Machine-learning estimates, not calculations

* monoclinic HfO2 (P21/c), interstitial Cr next to interstitial vanadium (V, which isn't a vacancy): surrogate HSE06 binding energy (positive if they attract) (Cr_i(+2) + vanadium_i(+3) → Cr_i–vanadium_i(+5)) -0.92 eV